# Neural-network predictions for materials that may not exist (not simulated directly)

[ML-r2SCAN] triclinic Ba5V3Se12Cl (P-1): hole mass = 2.26 m_e
[ML-r2SCAN+rVV10] non-crystalline Zr0.63Hf0.14Si0.13Ti0.1O2 (remark: a learned potential made the glass): density = 5.52 g/cm³
[ML-r2SCAN] orthorhombic MgNiTa4Se12 (Cmmm), (201) surface plane: surface energy = 0.15 J/m2
[ML-r2SCAN+rVV10] non-crystalline Sn0.51Si0.25Zr0.24O2 (remark: a learned potential made the glass): formation energy = -2.45 eV/atom
[ML-r2SCAN] tetragonal Sr5O4 (P4/nmm), (001) surface plane: work function = 2.90 eV
[ML-r2SCAN+rVV10] non-crystalline In0.95B0.05O1.5 (remark: a learned potential made the glass): formation energy = -1.81 eV/atom
[ML-r2SCAN] orthorhombic ScAu6Si6 (Immm): estimated band gap = 0.00 eV
[ML-r2SCAN] monoclinic AgPt2Al5O8(OH)2 (P2/m): shear modulus = 87 GPa
[ML-r2SCAN] Cu2ZrMg (P4bm): phonon-limited resistivity at 300 K = 22.8 μΩ cm
[ML-HSE06] triclinic FrNa3U4Mo2O20 (P-1): estimated band gap = 3.83 eV
[ML-r2SCAN] amorphous Zr0.5Lu0.31Nb0.19Ox (remark: a learned potential made the glass): static dielectric constant = 20.9
[ML-r2SCAN+rVV10] monoclinic RbScP2S7 (C2): shear modulus = 11.5 GPa
[ML-r2SCAN+rVV10 with HSE06 band edges] NiAl(110) on SnO2-ended BaSnO3(001) (cubic perovskite structure): electron barrier = -0.31 eV
[ML-r2SCAN+rVV10] non-crystalline Ga0.63Hf0.37O1.685 (remark: a learned potential made the glass): formation energy = -2.69 eV/atom
[ML-r2SCAN] orthorhombic TaCrSi2 (Pnma): formation energy = -0.31 eV/atom
[ML-r2SCAN+rVV10] amorphous Zr59Hf25La16 oxide (remark: a learned potential made the glass): density = 6.60 g/cm³
[ML-r2SCAN] rhombohedral ZrTa2N2 (R-3m), (01-18) surface plane: surface energy = 2.15 J/m2
[ML-HSE06] rhombohedral MgZrN2 (R-3m), tungsten substituting for zirconium (WZr) (remark: further charges may be stable): transition level above valence band (+1/0) = 1.93 eV
[ML-r2SCAN with HSE06 band edges] minrecordite CaZn(CO3)2, germanium substituting for oxygen (GeO) (remark: further charges may be stable): transition level above valence band (0/-1) = 3.96 eV
[ML-r2SCAN] rhombohedral NbPO5 (R-3m): static dielectric constant = 18.9
[ML-r2SCAN+rVV10] monoclinic Mn2PdBi2 (Cm), (201) surface plane: surface energy = 0.81 J/m2
[ML-r2SCAN+rVV10] monoclinic C3HAg2N3O3 (C2/c): mean electron effective mass = 2.09 m_e
[an ML model of a dielectric-dependent hybrid + spin-orbit coupling] PbZrO3/LaAl0.25Lu0.75O3 on NaIrO3(001) (remark: this method failed a lab check): hole barrier from the first layer into the second = 0.32 eV
[ML-r2SCAN+rVV10 with HSE06 band edges] Sr3Bi2As4 (C2/c), Se on As's site, in the growth that favours it most (remark: further charges may be stable): formation energy with Fermi level in mid gap = 0.95 eV